Li₁₆V₃Se₁₁ (R3̄m) / ML-r²SCAN+rVV10 / shear modulus G 30.1 GPa
Hf₂TiZn₅ (I4/mmm) / ML-r²SCAN / shear modulus G 52 GPa
HfSe5 (C2/m) / ML-r²SCAN+rVV10 / shear modulus G 18.1 GPa
Sc₅Ni₄Pt (P4/mmm) / ML-r²SCAN / shear modulus G 47.7 GPa